{"compound": "amorphous Fe65Co21P14", "method": "ML-r2SCAN meta-GGA", "remark": "a learned potential made the glass", "ΔEf [eV atom⁻¹]": -0.1}